Task: estimate the ML-r2SCAN+rVV10 result for the neutral Te vacancy in La6Te5 [C2/m] (Te-rich growth conditions).
Answer: unrelaxed formation energy 4.6 eV

Task: estimate the ML-r2SCAN+U result for FeCoLaO6 [P312].
Answer: isochoric specific heat at 298 K 0.48 J/(g K)

Task: estimate the ML-r²SCAN result for PtIrSrGe2 [I-4m2].
Answer: colour CIELAB (L*) 73

Q: What does ML-r2SCAN shifted to the HSE06 gap give for Co2Li2NaSbO6 [C2/m]?
A: The birefringence at 589 nm is 0.08.